Machine-learning estimates, not calculations

crystal; symmetry; system; functional; remark; result
2H-WSe2; -; Sr on W's site next to Te on Se's site; estimated HSE06; shallow levels aren't counted; energy of the 0/-1 transition above the valence band top 0.65 eV
2H-MoS2; P63/mmc; As substituting for Mo paired with Cl at a S site; estimated HSE06; -; binding energy when E_F lies at mid-gap 0.94 eV
wurtzite ZnO; -; Y at a site normally held by Zn and the O monovacancy side by side; estimated HSE06; -; binding energy in the neutral charge state -0.09 eV
monoclinic HfO2; -; nearest-neighbour pair of K substituting for Hf and the Lu_Hf substitutional defect; surrogate HSE06; -; binding energy of the complex formed via K_Hf(0) + Lu_Hf(-1) → K_Hf–Lu_Hf(-1) 0.34 eV
bixbyite In2O3; -; W at a site normally held by In as a nearest neighbour of the S-on-O substitution; ML-predicted HSE06; -; binding energy associated with S_O(+2) + W_In(+3) → S_O–W_In(+5) -1.6 eV
β-Si3N4; -; single Cr interstitial with an extra C atom between lattice sites as its nearest neighbour; ML-HSE06; shallow levels aren't counted; distance of the 0/-1 level below the conduction band 2.12 eV
wurtzite GaN; P63mc; W on the Ga sublattice and Be at an interstitial site on neighbouring sites; estimated HSE06; shallow levels aren't counted; (+2/+1) level measured from the valence band maximum 2.61 eV
3C-SiC; -; complex of substitutional Ag on the C sublattice and a Ni atom occupying a C site; ML-HSE06; -; binding energy of the 0 complex 2.16 eV
β-Ga2O3; -; nearest-neighbor pair of substitutional Mo on the Ga sublattice and a Cu atom occupying a Ga site; ML-estimated HSE06; shallow levels aren't counted; ε(+1/0) measured down from the conduction band edge 1.92 eV
rutile SnO2; -; Y-on-Sn substitution next to N on the O sublattice; ML-HSE06; shallow levels aren't counted; depth of the +1/-1 level below the CBM 1.4 eV
zinc-blende GaAs; -; Ca_Ga-Mg_Ga complex; ML-HSE06; -; reaction energy gain for Ca_Ga(-1) + Mg_Ga(-1) + h⁺ → Ca_Ga–Mg_Ga(-1) -0.01 eV
WS2; -; +4 state of interstitial Ge, bulk 2H; ML-predicted r2SCAN; -; migration energy 1.51 eV
α-Al2O3; -; Cr on interstitial sites carrying total charge 0; surrogate r2SCAN; -; migration barrier 3 eV
diamond cubic Si; -; interstitial H next to interstitial Na; estimated HSE06; shallow levels aren't counted; (+2/0) level measured from the valence band maximum 0.14 eV
wurtzite AlN; -; Hf on Al's site next to Ta on Al's site; ML-HSE06; shallow levels aren't counted; 0/-1 charge-state transition energy above the VBM 4.98 eV
SiGe; F-43m; interstitial Zr diffusion, ordered zinc-blende, charge +2; ML-estimated r2SCAN; -; migration barrier 1.97 eV
cubic BAs; F-43m; Li_i defect and one Li atom in place of a host B atom on neighbouring sites; ML-HSE06; shallow levels aren't counted; ε(0/-1) above the valence band maximum 0.35 eV
zircon-type HfSiO4; I4_1/amd, #141; interstitial vanadium diffusion, 5+ charge state; surrogate HSE06; -; migration barrier 1.11 eV
A-La2O3; -; C on La's site next to a vacancy of La; surrogate HSE06; shallow levels aren't counted; transition level above valence band (-4/-6) 4.46 eV
HfZrO4; Pc; Na_Zr-Mn_i pair, an ordered alloy; ML-estimated HSE06; -; binding energy (positive if they attract) (Na_Zr(-3) + Mn_i(+1) → Na_Zr–Mn_i(-2)) 1.19 eV
zinc-blende GaP; -; nearest-neighbor pair of an extra, interstitial H atom and Nb on the Ga site; estimated HSE06; -; charge-conserving binding energy for Nb_Ga(0) + H_i(+1) → Nb_Ga–H_i(+1) 0.84 eV
ZnSe; F-43m; As_Se–V_Se complex in the -1 charge state, zinc-blende; ML-r2SCAN; -; rate-limiting migration barrier 2.36 eV
zinc-blende GaSb; -; interstitial K next to interstitial Mn; ML-HSE06; shallow levels aren't counted; transition level above valence band (+2/+1) 0.31 eV
diamond-cubic Ge; Fd-3m; extra, interstitial nitrogen atom beside a carbon atom occupying a germanium site; ML-HSE06; -; neutral binding energy 0.98 eV